Hf3O8Pd [P2_1/c], (111)-oriented surface | ML-r2SCAN meta-GGA | γ_surf: 1.47 J/m²
Au4Cu14Ge4Ho [P-31m], (20-21)-oriented surface | ML-r2SCAN meta-GGA | γ_surf: 1.16 J/m²
Be6LaO36Sc4Si12 [P6/m], (10-10)-oriented surface | ML-r2SCAN meta-GGA | γ_surf: 1.21 J/m²
zinc germanium arsenide [I-42d], (110)-oriented surface | ML-r2SCAN meta-GGA | γ_surf: 0.70 J/m²
MoTa5Te4 [Cmmm], (131)-oriented surface | ML-DFT-LDA | γ_surf: 0.68 J/m²
CsGaOI2 [Pbcm], (100) surface | ML-r2SCAN meta-GGA | γ_surf: 0.09 J/m²
BrF4I7Sc4 [C2], (20-1)-oriented surface | ML-r2SCAN meta-GGA | γ_surf: 0.06 J/m²
PuSe4Ti [P2/m], (001)-oriented surface | ML-optB86b-vdW | γ_surf: 0.14 J/m²